Estimated by a model fitted to DFT

## monoclinic MoO2(10-1)/RbO(011)
ML-r2SCAN+rVV10 results
remark: this method failed a lab check: work of separation
work of interfacial separation: 0.65 J/m2

## Fm-3m Na2O(111) on Fm-3m HgF2(111)
ML-r2SCAN+rVV10 results
work of interfacial separation: 1.47 J/m2